# Properties predicted by machine learning for real and hypothetical materials

Within ML-r²SCAN, In2BiSb3P6O27 (space group P-1) (remark: without LO-TO splitting) is found to have a maximum zone-center phonon frequency (no LO-TO splitting) of 1214 cm⁻¹.
C10H12O2 (space group P-1) was studied in ML-HSE, where its estimated band-gap energy equals 4.5 eV.
LaYGaAl (space group Amm2) was studied in ML-r²SCAN, where its ΔE_f equals -0.6 eV/atom.
Within ML-GGA-PBEsol, the Ni4Be8Ge(1 3 0) surface (space group I4/m) is found to have an electron work function of 4.7 eV.
the corundum-structured Al2O3 (01−12)/CuAu (101) interface was studied in ML-r2SCAN+rVV10 (remark: this method failed a lab check), where its W_sep equals 1.0 J/m2.
Within ML-r2SCAN+rVV10, Dy3CuSnSe7 (space group P63) is found to have a K_0 of 57 GPa.
Within ML-r2SCAN+rVV10, trigonal SrZn2As2 (0001) deposited on cubic Rb2TeCl6 (111) (remark: this method failed a lab check) is found to have a W_sep of 0.3 J/m2.
Within ML-r2SCAN+U, Rb2Ni3F8 (space group C2/m) is found to have a CBM effective mass of 14 m_0.
Cs3KAg2H6 (space group P-3m1) was studied in ML-r²SCAN, where its CBM effective mass equals 0.7 m_0.
Fe9Si7 (space group P312) was studied in ML-r²SCAN, where its estimated band-gap energy equals 0.0 eV.
Nd2Fe2Co12SiB5 (space group P-3m1) was studied in ML-r²SCAN, where its shear modulus of elasticity equals 102 GPa.
the Hf2TaW3(10-12) surface (space group P-3m1) was studied in ML-r²SCAN, where its electron work function equals 4.5 eV.
Within ML-r²SCAN, Zr2Ag on α-Ga2O3(11-20) is found to have a γ_int of -5.1 J/m2.
amorphous Hf24.7Zr12.1O42.3N20.9 was studied in ML-r2SCAN+rVV10 (remark: a learned potential made the glass), where its E equals 158 GPa.
Within ML-r2SCAN+rVV10, FrKTiS3 (space group C2/c) is found to have a hole effective mass of 1.1 m_0.
C4H2NiN2O2 (space group Cmme) was studied in ML-r2SCAN+rVV10, where its shear modulus of elasticity equals 16 GPa.
the Mo3Re–a-Al2O3 interface, with 7 O/nm² at the interface was studied in ML-r²SCAN (remark: a learned potential made the glass), where its work of adhesion W_ad for rigid separation equals 2.0 J/m2.
C on Se's site in Cu2CdSnTe2Se2 (space group C2) was studied in ML-HSE (remark: further charges may be stable), where its charge-state transition level (0/−) referenced to the VBM equals 0.2 eV.
F substituting for O (F_O) in Ba6SnNb4O18 (space group R-3m) was studied in ML-HSE (remark: further charges may be stable), where its charge-state transition level (+/0) referenced to the VBM equals 4.1 eV.
face-centered cubic Al (100)/cubic Mg2Si (111) was studied in ML-r2SCAN+rVV10 with HSE06 band edges (remark: this method failed a lab check), where its n-SBH equals 0.1 eV.
Within ML-r2SCAN+rVV10, a TiTe2 contact to 1L-Sb2Te3 is found to have a work of adhesion W_adh for rigid separation of 0.3 J/m2.
Within ML-r2SCAN with HSE06 band edges, a K vacancy (V_K) in K2SnO2 (space group P2_12_12_1) (remark: further charges may be stable) is found to have a charge-state transition level (0/−) referenced to the VBM of 0.6 eV.
Within ML-r²SCAN, the crystalline MoAlC2–a-HfO2 interface (remark: a learned potential made the glass; this method failed a lab check) is found to have an effective work function of 3.9 eV.
CaMg2Ti2O7 (space group Cmc2_1) was studied in ML-HSE, where its estimated band-gap energy equals 4.1 eV.
the AgNbO3–LaLu0.5Al0.5O3 heterointerface (substrate: GdScO3(001)) was studied in an ML model of a dielectric-dependent hybrid + spin-orbit coupling (remark: this method failed a lab check), where its CBO (LaAl0.5Lu0.5O3 relative to AgNbO3) equals 3.7 eV.
Within ML-r2SCAN with hybrid band edges, the a-In0.7Ti0.3O1.65/4H-SiC insulator-semiconductor interface (remark: a learned potential made the glass; this method failed a lab check) is found to have a CBO (In0.7Ti0.3O1.65 relative to 4H-SiC) of -1.6 eV.
Within ML-r2SCAN+rVV10, B2 TlCl (110) deposited on trigonal CaMg2Bi2 (0001) (remark: this method failed a lab check) is found to have a W_sep of 0.6 J/m2.
Within ML-evGW0, silver metasilicate (space group P2_12_12_1) is found to have an estimated band-gap energy of 2.6 eV.
the NbTi4C(1 0 0) surface (space group C2/c) was studied in ML-RPBE, where its CO adsorption energy (RPBE) equals -3.5 eV.
the VIr3/AlSb (110) interface was studied in ML-r2SCAN with HSE06 band edges (remark: this method failed a lab check), where its n-SBH equals 1.0 eV.
Within ML-r²SCAN, Ti2ZnCo2AgIrRh (space group Pmm2) is found to have a shear modulus of elasticity of 72 GPa.
Within ML-r2SCAN with hybrid band edges, the a-Ti2Ta2O9/Si insulator-semiconductor interface (remark: a learned potential made the glass; this method failed a lab check) is found to have a CBO (Ti2Ta2O9 relative to Si) of 0.3 eV.